Within ML-HSE06, Fe5Ag3Ca6O10Se4 (space group C222) is found to have a predicted Eg of 0.86 eV. Within ML-HSE06, NpAuNaSe3 (space group Cmcm) is found to have a predicted Eg of 1.46 eV.